Surrogate-model predictions

compound	case	functional	remark	result
alpha-quartz SiO2	nearest-neighbour pair of Sr at a site normally held by Si and B occupying one Si site	ML-predicted HSE06	shallow levels aren't counted	-1/-2 level, VBM-referenced 3.55 eV
monoclinic ZrO2	In on Zr's site next to Si on Zr's site	surrogate HSE06	shallow levels aren't counted	0/-1 ionization level above the VBM 0.98 eV
α-Al2O3	Lu on Al's site next to Se on O's site	ML-predicted HSE06	shallow levels aren't counted	ε(+2/+1) referenced to the valence band edge 1.56 eV
wurtzite GaN	Ge_Ga-Zr_Ga complex	ML-HSE06	shallow levels aren't counted	ε(+2/+1) − E_V 3.16 eV
tetragonal SrTiO3	N_O substitution next to Se at an O site	estimated HSE06	shallow levels aren't counted	(+2/+1) level measured from the valence band maximum 1.68 eV
wurtzite AlN	Ga substituting for Al and the Br_N substitutional defect side by side	estimated HSE06	shallow levels aren't counted	energy of the +2/0 transition above the valence band top 4.15 eV
monoclinic HfO2	Be_i-H_i complex	estimated HSE06	shallow levels aren't counted	transition level for +1/-1 relative to the VBM 4.88 eV
zinc-blende ZnS	extra Li atom between lattice sites and the S monovacancy on neighbouring sites	surrogate HSE06	shallow levels aren't counted	thermodynamic +3/+1 level above the valence band 0.92 eV